Neural-network predictions for possibly hypothetical materials.

When TcCCl<sub>7</sub> [Pc, No. 7] is calculated with ML-r2SCAN+rVV10, the effective mass (holes) is 19.7 m₀.